At the ML-r²SCAN+U level, Mg14CaMnO16 in Pmmm, #47 shows an energy distance to the next-lowest conduction band with the same spin orientation of 1.34 eV. At the ML-r²SCAN+rVV10 level, Cs2LiGdBr6 in Fm-3m shows an energy distance to the next-lowest conduction band with the same spin orientation of 0.02 eV. According to ML-r²SCAN+U, Cs3Hf2Mn2Cu3O16 in Fmm2, #42 has an energy distance to the next-lowest conduction band with the same spin orientation of 0.04 eV. At the ML-r²SCAN+rVV10 level, Fr2MoBr2Cl4 in I4/mmm, #139 shows an energy distance to the next-lowest conduction band with the same spin orientation of 1.35 eV.